A fitted model's guesses for real and hypothetical materials (not simulated directly):

ML-r2SCAN+rVV10 with HSE06 band edges run on Cmcm FeAl6(001) on I-4 ZnGa2S4(100) (remark: this method failed a lab check) finished: Schottky barrier to the conduction band = 1.48 eV
ML-DFT-HSE06 run on rhombohedral Zn13InAsS13 [No. 146], As interstitial (remark: further charges may be stable) finished: (0/+) thermodynamic transition level above the valence band edge = 1.12 eV